Estimates, from a fitted model

Bi3 O5 Rb1 (Pnma) displays an ML-estimated Debye temperature θ_D of 195 K.
The ML-estimated Debye characteristic temperature of Hg1 Mn2 Zr3 is close to 288 kelvin.
Au1 Ru2 Sn1 (Fm-3m) / ML-estimated Debye θ / 284 K
Regarding Bi2 Na1, its ML-estimated Debye temperature is 110 K.
Thanks — so Bi1.9Pb0.1Pd has an ML-estimated θ_D of 150 K, right?
We study In9 Pd4 Pr11, whose ML-estimated Debye temperature is 218 K.
The ML-estimated Debye temperature Θ_D exhibited by Cd1 Eu3 is 133 K.
Sc(CuTe)3 sample notes — ML-estimated Debye temperature θ_D should be 281 kelvin.